Machine-learning estimates, not calculations

Formula & Space group & Case & Functional & Result \\
\hline
α-Al2O3 & R-3c & first-neighbour pair formed by substitutional Cl on the O site and interstitial O & ML-estimated HSE06 & binding energy (positive if they attract) (Cl_O(+1) + O_i(0) → Cl_O–O_i(+1)) 0.4 eV \\
monoclinic HfO2 & - & one Be atom in an interstitial position next to Li on the Hf sublattice & surrogate HSE06 & binding energy (positive if they attract) (Li_Hf(0) + Be_i(+2) → Li_Hf–Be_i(+2)) 0.99 eV \\
wurtzite GaN & P63mc & Cu-on-Ga substitution and Cl at an interstitial site side by side & ML-estimated HSE06 & complex binding energy with E_F at the valence band's top 1.01 eV \\